Estimates from a network trained on simulations for known or invented materials.

crystal	symmetry	system	theory	monoisotopic lattice thermal conductivity [W/m·K]
CaCuErSe2S	Cmcm	temperature: 300 K	ML-r²SCAN	2.05